# Estimates from a network trained on simulations for materials that may not exist (not first-principles results)

| crystal | symmetry | method | formation energy [eV per atom] |
|---|---|---|---|
| CsYMnI6 | P312 | ML-r2SCAN+U+rVV10 | -1.40 |